Values estimated by a neural network for possibly hypothetical materials (not simulated directly)

When the (110) surface of Ga2Te2S (Imm2) (from the bulk band edges) is calculated with ML-DFT-HSE06, the VBM depth below vacuum is 6.13 eV. When the monoclinic Sn2MgCaO6 (110) surface (C2/c, No. 15) (from the bulk band edges) is calculated with ML-DFT-r2SCAN, the VBM depth below vacuum is 7.16 eV. We ran ML-DFT-r2SCAN on a (001) slab of monoclinic BeP2O6 (beryllium metaphosphate) (P21/c, No. 14) (from the bulk band edges) and found that its VBM depth below vacuum is 10.21 eV. When the orthorhombic IrTbSe3 (001) surface (Pnma, No. 62) (from the bulk band edges) is calculated with ML-DFT-r2SCAN (remark: 4f levels left out), the VBM depth below vacuum is 5.21 eV. When the (010) surface of ZrNbO3N (P-1) (from the bulk band edges) is calculated with ML-DFT-HSE06, the VBM depth below vacuum is 7.66 eV. When the monoclinic Sr2MnAs3O11 (001) surface (P21/c, No. 14) (from the bulk band edges) is calculated with ML-r²SCAN+U, the VBM depth below vacuum is 7.11 eV. When the tetragonal Pd2BiF11 (001) surface (I4/mcm, No. 140) (from the bulk band edges) is calculated with ML-DFT-HSE06, the VBM depth below vacuum is 10.53 eV. When the orthorhombic NH4MnPO4·H2O (100) surface (Pnma, No. 62) (from the bulk band edges) is calculated with ML-DFT-HSE06, the VBM depth below vacuum is 5.81 eV. When the monoclinic TiSrSiO5 (110) surface (C2/c, No. 15) (from the bulk band edges) is calculated with ML-DFT-HSE06, the VBM depth below vacuum is 8.22 eV. We ran ML-r²SCAN+rVV10 on a (100) slab of monoclinic TeS2 (tellurium disulfide) (C2/c, No. 15) (from the bulk band edges) and found that its VBM depth below vacuum is 5.42 eV. When the monoclinic DyKP4O12 (11-1) surface (C2/c, No. 15) (from the bulk band edges) is calculated with ML-DFT-HSE06 (remark: 4f levels left out), the VBM depth below vacuum is 9.10 eV. When a (110) slab of tetragonal MgCN2 (magnesium cyanamide) (I-42d, No. 122) (from the bulk band edges) is calculated with ML-DFT-HSE06, the VBM depth below vacuum is 7.01 eV. We ran ML-DFT-HSE06 on the (100) surface of HgBeSe2 (I-42d) (from the bulk band edges) and found that its VBM depth below vacuum is 6.15 eV. We ran ML-DFT-HSE06 on the trigonal Cr2AlKO8 (11-20) surface (P-3m1, No. 164) (from the bulk band edges) and found that its VBM depth below vacuum is 9.30 eV. We ran ML-DFT-HSE06 on the orthorhombic SnY2S5 (110) surface (Pnma, No. 62) (from the bulk band edges) and found that its VBM depth below vacuum is 6.24 eV. When the triclinic C5H6N2NiO6 (111) surface (P-1, No. 2) (from the bulk band edges) is calculated with ML-r²SCAN+U, the VBM depth below vacuum is 6.25 eV. When the triclinic InEuSr4Sb2O12 (10-1) surface (P1, No. 1) (from the bulk band edges) is calculated with ML-DFT-HSE06, the VBM depth below vacuum is 6.22 eV. We ran ML-r²SCAN+rVV10 on the monoclinic CdCu2GeTe2S2 (001) surface (C2, No. 5) (from the bulk band edges) and found that its VBM depth below vacuum is 4.89 eV. We ran ML-r²SCAN+rVV10 on the monoclinic SnSiTe3 (100) surface (P21/c, No. 14) (from the bulk band edges) and found that its VBM depth below vacuum is 4.85 eV. We ran ML-r²SCAN+rVV10 on the orthorhombic Bi2CaBa2 (010) surface (Cmc21, No. 36) (from the bulk band edges) and found that its VBM depth below vacuum is 3.22 eV. When the monoclinic Ca6K6BN2Cl15 (30-2) surface (C2/m, No. 12) (from the bulk band edges) is calculated with ML-DFT-HSE06, the VBM depth below vacuum is 5.41 eV. When the monoclinic ordered CaHf1.5Zr0.5ZnO6 (10-1) surface (P21, No. 4) (from the bulk band edges) is calculated with ML-DFT-HSE06, the VBM depth below vacuum is 7.07 eV. When the tetragonal ordered Mg0.25Cd0.25Zn0.5Se (102) surface (I-42m, No. 121) (from the bulk band edges) is calculated with ML-r²SCAN+rVV10, the VBM depth below vacuum is 6.11 eV. When the orthorhombic PtCa2O4 (100) surface (Pbam, No. 55) (from the bulk band edges) is calculated with ML-DFT-r2SCAN, the VBM depth below vacuum is 4.69 eV.